ML-r²SCAN+rVV10 predicts that non-crystalline silicon zirconium oxynitride (Si0.65Zr0.35O0.545N0.97) (remark: a learned potential made the glass) has a ρ of 3.92 g/cm³. ML-r²SCAN+rVV10 with HSE06 band edges gives cubic zinc telluride (110)/actinium nitride (100) (Fm-3m) an E_v(film) - E_v(substrate) of -0.30 eV. ML-r2SCAN gives Cd3Mn on top of a-ZrO2 (remark: a learned potential made the glass) a work of separation with slabs frozen at the interface geometry of 0.59 J/m2. ML-HSE06 predicts that RbLiMnTe2 (No. 119) has an estimated band-gap energy of 2.75 eV. ML-r2SCAN gives Gd10Ru8F3 (No. 191) a modulus of rigidity of 36.9 GPa. ML-r2SCAN predicts that Cd2ZnSe3 (No. 119) has a modulus of rigidity of 18.8 GPa. ML-r²SCAN with HSE06 band edges predicts that Zr3Cu4Si2 on Si(110) (remark: this method failed a lab check) has an electron Schottky barrier of 0.28 eV. ML-r2SCAN gives the (10-17) surface of Hf12CoC5N2 (No. 166) a work function Φ of 3.73 eV. ML-r2SCAN predicts that Cu2V3Se4 (No. 33) has an estimated band-gap energy of 0.08 eV. ML-r²SCAN with HSE06 band edges gives Zr5Ge3 deposited on c-BN(001) (remark: this method failed a lab check) an electron Schottky barrier of 3.18 eV. ML-r²SCAN+rVV10 predicts that the tetragonal potassium tetrachloropalladate(II) (111)/cubic gallium arsenide (100) interface, fit 2 (remark: this method failed a lab check) has an interface separation energy of 0.49 J/m2. ML-r2SCAN predicts that the (102) surface of Ho2Mn2Zn3InAu3 (No. 99) has a work function Φ of 3.95 eV. ML-r²SCAN+rVV10 gives scandium trialuminide (111) in contact with C49-type titanium disilicide (111) (remark: this method failed a lab check) a work of interfacial separation per unit area of 2.13 J/m2. ML-r2SCAN predicts that LaAgNiPt (No. 38) has an estimated band-gap energy of 0.00 eV. ML-r²SCAN+rVV10 predicts that an isolated Si impurity in Sb (No. 166) has an E_sol relative to the pure solute element of 0.69 eV. ML-DD-r²SCANH gives C6H2N6O2 (P21/c) an estimated band-gap energy of 5.04 eV. ML-r2SCAN gives Nb2PdY2 (No. 127) a formation energy of -0.18 eV/atom. ML-HSE06 gives a vacancy on the Cu sublattice (VCu) in PbErCuSe3 (No. 62) (remark: further charges may be stable; 4f levels left out) a (1-/0) defect level above the top of the valence band of 0.00 eV. ML-r2SCAN gives yttrium on top of a-HfSiO4 (remark: a learned potential made the glass; this method failed a lab check) an EWF of 3.69 eV. ML-r2SCAN predicts that V8Ag2H3C4 (No. 164) has a ħω_p of 2.85 eV. an ML model of the study of a defect (r²SCAN+rVV10, against HSE06's band edges) predicts that a H interstitial defect (H_i) in La3Cu3Bi4 (No. 220) (remark: further charges may be stable) has a formation energy of the defect with the Fermi level at mid-gap, under growth conditions that favour it of 1.35 eV. ML-r²SCAN+D3 predicts that non-crystalline Se0.67Si0.15Ga0.11Sb0.07 (remark: a learned potential made the glass) has an estimated band gap (tail states excluded) of 1.66 eV. ML-r2SCAN gives Sr2Hf7O16 (No. 148) (at T = 300 K) an isotopically pure lattice thermal conductivity of 6.0 W/m-K. ML-HSE06+SOC gives the InAsSb (Sb content 12.5%)/In0.8125Al0.1875As0.9375Sb0.0625 interface, (001) orientation, at the in-plane lattice constant of In0.1875Ga0.8125Sb (remark: this method failed a lab check) an E_v(first layer) - E_v(second layer) of 0.06 eV.